# Learned estimates of DFT results for materials that may not exist (not first-principles results)

amorphous Co68Si32 oxide by ML-r2SCAN with HSE06's shift (remark: a learned potential made the glass; this method failed a lab check) → estimated optical band gap E_g from the Tauc plot 4.03 eV
amorphous Ge47Ba25Y17Si11 oxynitride with 50% N by ML-r2SCAN with HSE06's shift (remark: a learned potential made the glass; this method failed a lab check) → estimated optical band gap E_g from the Tauc plot 3.40 eV
melt-quenched amorphous InWTe (atomic ratio In:W:Te = 8:7:85) by ML-r2SCAN with HSE06's shift (remark: a learned potential made the glass; this method failed a lab check) → estimated optical band gap E_g from the Tauc plot 0.63 eV
melt-quenched amorphous Si26.4La14.2O29.7N29.7 by ML-r2SCAN with HSE06's shift (remark: a learned potential made the glass; this method failed a lab check) → estimated optical band gap E_g from the Tauc plot 4.29 eV
melt-quenched amorphous Ti18.9Al6.6Bi6.3Nb3.1O65 by ML-r2SCAN with HSE06's shift (remark: a learned potential made the glass; this method failed a lab check) → estimated optical band gap E_g from the Tauc plot 3.89 eV
melt-quenched amorphous Al27.7Mg6.4Ti6O59.9 by ML-r2SCAN with HSE06's shift (remark: a learned potential made the glass; this method failed a lab check) → estimated optical band gap E_g from the Tauc plot 4.44 eV
melt-quenched amorphous Al17Hf14.8La5.2O63 by ML-r2SCAN with HSE06's shift (remark: a learned potential made the glass; this method failed a lab check) → estimated optical band gap E_g from the Tauc plot 5.81 eV
melt-quenched amorphous Zn41In5.3La1.9O51.8 by ML-r2SCAN with HSE06's shift (remark: a learned potential made the glass; this method failed a lab check) → estimated optical band gap E_g from the Tauc plot 2.18 eV